Properties predicted by machine learning for possibly hypothetical materials

ML-r2SCAN+rVV10 and r2SCAN run on CdCl3Rb in Pm-3m finished: electron Fröhlich coupling constant = 3.43
ML-DFT (r2SCAN) run on GdPdF5 in P-1 finished: electron Fröhlich coupling constant = 8.1
ML-DFT (r2SCAN) run on O4SrTm2 in Pnma finished: electron Fröhlich coupling constant = 2.52
ML-DFT (r2SCAN) run on BaMgS2 in I-42d finished: electron Fröhlich coupling constant = 2.10
ML-r2SCAN+rVV10 and r2SCAN run on RbS2Tm in R-3m finished: electron Fröhlich coupling constant = 1.92
ML-r2SCAN+rVV10 and r2SCAN run on Ba2S2Se2Sn in Ama2 finished: electron Fröhlich coupling constant = 1.80
ML-DFT (r2SCAN) run on KAg2TaS4 in Ama2 finished: electron Fröhlich coupling constant = 3.08
ML-DFT (r2SCAN) run on Li6Mo3N8Zn3 in P2/m finished: electron Fröhlich coupling constant = 1.05
ML-DFT (r2SCAN) run on SrTiN2 in Cmce finished: electron Fröhlich coupling constant = 1.36
ML-DFT (r2SCAN) run on Cd4Ga6O12Te in I-43m finished: electron Fröhlich coupling constant = 1.26
ML-DFT (r2SCAN) run on SrHf2O5 in C2/m finished: electron Fröhlich coupling constant = 3.60
ML-r2SCAN+rVV10 and r2SCAN run on AgBSe4Si in I-4 finished: electron Fröhlich coupling constant = 0.39